Estimates for ideal, clean interfaces

Crystal  Theory  Remark  Work of separation [J/m²]
Ta(110) (Im-3m)/Nb3Si2(100) (P4/mbm) interface  ML-estimated r²SCAN+rVV10  -  4.17
P6/mmm CoSn(10-10) on C2/m Nb6C5(110)  ML-estimated r²SCAN+rVV10  -  3.49
Pd7Se2(001) (P21/c)/HfRu(110) (Pm-3m) interface  ML-estimated r²SCAN+rVV10  -  3.72
HoHg(100) (Pm-3m)/ZrO2(100) (Pca21) interface  ML-estimated r²SCAN+rVV10  this method failed a lab check: work of separation  2.87
Nb5B6(010) (Cmmm)/ThSe2(100) (Pnma) interface  ML-estimated r²SCAN+rVV10  this method failed a lab check: work of separation  2.1
P21/m Pt6Si5(001) on Fm-3m Ac(111)  ML-estimated r²SCAN+rVV10  -  3.08
CaMnO3(010) (Pnma)/Li3N(10-10) (P6/mmm) interface  ML-estimated r²SCAN+rVV10  -  2.88
TiP2S6(110) (Fdd2)/K2PtCl4(001) (P4/mmm) interface  ML-estimated r²SCAN+rVV10  -  0.2
TiAl(101) (P4/mmm)/Mn2Au(001) (I4/mmm) interface  ML-estimated r²SCAN+rVV10  -  3.26
NdGa2(0001) (P6/mmm)/Cs2SnCl6(111) (Fm-3m) interface  ML-estimated r²SCAN+rVV10  this method failed a lab check: work of separation  1.79
F-43m InP(110) on P4/mmm K2PtCl4(201)  ML-estimated r²SCAN+rVV10  -  0.27
NiB(110) (Cmcm)/SrAs(10-10) (P-62m) interface  ML-estimated r²SCAN+rVV10  this method failed a lab check: work of separation  1.93
PdSb2(100) (Pa-3)/VP(10-10) (P63/mmc) interface  ML-estimated r²SCAN+rVV10  -  1.22
P-6m2 LiPd(10-10) on R-3c Zr3O(10-11)  ML-estimated r²SCAN+rVV10  -  3.14
Cd(0001) (P63/mmc)/GaSe(0001) (P-6m2) interface  ML-estimated r²SCAN+rVV10  this method failed a lab check: work of separation  0.36
CuInSe2(110) (I-42d)/LaLuO3(001) (Pnma) interface  ML-estimated r²SCAN+rVV10  -  1.21